Machine-learning estimates, not calculations

Compound	System	Functional	E$_b$ ((Li$_\text{Hf}$–Sn$_\text{Hf}$)$^{+}$ formed from Li$_\text{Hf}^{+}$ + Sn$_\text{Hf}^{0}$, > 0 is attractive) [eV]
monoclinic HfO$_2$	substitutional tin impurity at the hafnium site next to a substitutional lithium impurity at the hafnium site (Sn$_\text{Hf}$–Li$_\text{Hf}$)	ML-HSE06	0.2